Machine-learning estimates for possibly hypothetical materials

Calculations on tetragonal ZrO2(101) on top of spinel Mg2GeO4(111) with ML-r2SCAN+rVV10 with HSE06 band edges yield a valence offset (film less substrate) of 0.06 eV.

With ML-r2SCAN+rVV10 with HSE06 band edges, we obtain for orthorhombic LiC(011) on top of tetragonal Cs2HgO2(110) a valence offset (film less substrate) of -0.69 eV.

Calculations on rhombohedral RbSmO2(10-14) on top of TiO2(110) [P42/mnm] with ML-r2SCAN+rVV10 with HSE06 band edges (remark: 4f levels left out) yield a valence offset (film less substrate) of 0.89 eV.

Calculations on β-BeO2H2(001) on top of hexagonal SrCuAs(10-12), coincidence cell 2 with ML-r2SCAN+rVV10 with HSE06 band edges yield a valence offset (film less substrate) of -5.84 eV.

With ML-r2SCAN+rVV10 with HSE06 band edges, we obtain for R-3m BaSiF6(11-20) on P-3m1 BaMg2Bi2(0001), fit 2 a valence offset (film less substrate) of -7.21 eV.

Calculations on scheelite-type HfGeO4(112) on top of rhombohedral SrNiF6(10-10) with ML-r2SCAN+rVV10 with HSE06 band edges yield a valence offset (film less substrate) of 2.12 eV.

With ML-r2SCAN+rVV10 with HSE06 band edges, we obtain for stannite Cu2CdSnTe4(101) on top of rhombohedral Ga2O3(0001) a valence offset (film less substrate) of 2.74 eV.

With ML-r2SCAN+rVV10 with HSE06 band edges, we obtain for orthorhombic SrBi2Ta2O9(100) on top of orthorhombic Sr3As4(110) a valence offset (film less substrate) of -2.77 eV.

With ML-r2SCAN+rVV10 with HSE06 band edges, we obtain for α-Mg3Sb2(0001) on top of zinc-blende ZnTe(111)A, coincidence cell 3 a valence offset (film less substrate) of 0.70 eV.

With ML-r2SCAN+rVV10 with HSE06 band edges, we obtain for cubic ScNiBi(110) on top of rhombohedral Al2O3(01-12) a valence offset (film less substrate) of 4.88 eV.

With ML-r2SCAN+rVV10 with HSE06 band edges, we obtain for R-3m NaN3(01-12) on Fm-3m GeTe(100) a valence offset (film less substrate) of -2.29 eV.

With ML-r2SCAN+rVV10 with HSE06 band edges, we obtain for Pnma Ba3GeO(010) on I41/a BaWO4(001) a valence offset (film less substrate) of 5.44 eV.

Calculations on trigonal MgI2(0001) on top of orthorhombic InS(101) with ML-r2SCAN+rVV10 with HSE06 band edges yield a valence offset (film less substrate) of -1.37 eV.

With ML-r2SCAN+rVV10 with HSE06 band edges, we obtain for hexagonal GdInO3(10-10) on top of orthorhombic FeSe2(101) (remark: 4f levels left out) a valence offset (film less substrate) of -1.71 eV.

With ML-r2SCAN+rVV10 with HSE06 band edges, we obtain for Ibam Ba2ZnAs2(010) on P42/mnm GeO2(110) a valence offset (film less substrate) of 3.63 eV.

With ML-r2SCAN+rVV10 with HSE06 band edges, we obtain for tetragonal Zn3P2(001) on top of tetragonal AlInAs2(001) [zincblende (100)] a valence offset (film less substrate) of 0.44 eV.